Surrogate-model predictions

Cr$_3$C$_2$(001) (Pnma)/NaLuS$_2$(10$\bar{1}$4) (R$\bar{3}$m) stack by surrogate r2SCAN+rVV10 (remark: this method failed a lab check: work of separation) => work of separation 1.6 J/m²
Re(10$\bar{1}$1) (P6$_3$/mmc)/Al$_4$C$_3$(0001) (R$\bar{3}$m) stack by surrogate r2SCAN+rVV10 (remark: this method failed a lab check: work of separation) => work of separation 2.51 J/m²
I4/m Ti5Se4(100) on Fm-3m KH(110) by surrogate r2SCAN+rVV10 (remark: this method failed a lab check: work of separation) => work of separation 0.44 J/m²
Sr$_2$Nb$_5$O$_9$(001) (P4/mmm)/ScSb(100) (Fm$\bar{3}$m) stack by surrogate r2SCAN+rVV10 => work of separation 1.46 J/m²
hexagonal BaNiO₃(10-10) with a body-centered tetragonal In(110) overlayer by surrogate r2SCAN+rVV10 (remark: this method failed a lab check: work of separation) => work of separation 0.85 J/m²
Ag(001) coating on tetragonal zirconia-structured HfO$_2$(101) by surrogate r2SCAN+rVV10 (remark: this method failed a lab check: a work of adhesion's change between two substrates) => work of separation 0.76 J/m²
PtGe$_2$(110) (Pnnm)/HfPdSn(100) (F$\bar{4}$3m) stack by surrogate r2SCAN+rVV10 (remark: this method failed a lab check: work of separation) => work of separation 2.14 J/m²
Sb$_2$Te(0001) (P$\bar{3}$m1)/Ni$_2$In$_3$(0001) (P$\bar{3}$m1) stack by surrogate r2SCAN+rVV10 => work of separation 1.25 J/m²
RbHgF$_3$(110) (Pm$\bar{3}$m)/AgInTe$_2$(110) (I$\bar{4}$2d) stack by surrogate r2SCAN+rVV10 => work of separation 1.08 J/m²
I4/mmm Gd2BiO2(103) on Pnnm PtGe2(010) by surrogate r2SCAN+rVV10 => work of separation 1.15 J/m²
SiSe$_2$(110) (Ibam)/ZrOS(100) (P2$_1$3) stack by surrogate r2SCAN+rVV10 => work of separation 0.61 J/m²
CaO$_2$(001) (I4/mmm)/RbGeI$_3$(110) (Pm$\bar{3}$m) stack by surrogate r2SCAN+rVV10 => work of separation 0.19 J/m²